These calculated values have been blurred a little, so none is exact.

This section concerns the nitrogen–nitrogen complex (Nᵢ–Nᵢ) in m-hafnium oxide, whose metastable transition level below conduction band (+1/0) in approximate HSE06 is about 4.90 eV.
The short answer is that the approximate HSE06 metastable transition level below conduction band (+4/+3) for the sulfur–hydrogen complex (S_O–Hᵢ) in monoclinic hafnium oxide (#14) (remark: a level of S_O–H_i may be missing) is about 5.79 eV.
Question: For C on O's site next to interstitial H in HfO2 (Pca21), what is the metastable transition level below conduction band (+3/+2) in approximate HSE06? Answer: 2.88 eV.
The approximate HSE06 metastable transition level below conduction band (+2/+1) for the yttrium–oxygen complex (Y_La–Oᵢ) in hexagonal lanthanum oxide is 3.8 eV.
When the beryllium–nitrogen complex (Be_Ga–N_O) in β-gallium oxide (#12) (remark: Be_Ga–N_O(+6) has rearranged away from the named sites; the host may rearrange around Be_Ga–N_O(+6); Be_Ga–N_O(+6) may not be converged) is treated with approximate HSE06, the metastable transition level below conduction band (+6/+5) is about 3.4 eV.
According to approximate HSE06, the metastable transition level below conduction band (+2/+1) for the arsenic–fluorine complex (As_Si–Fᵢ) in c-silicon equals about 0.62 eV.
